Surrogate-model predictions for materials that may not exist.

[ML-r2SCAN meta-GGA] NbCo2Ge (space group Fm-3m): modulus of rigidity (G) = 68 GPa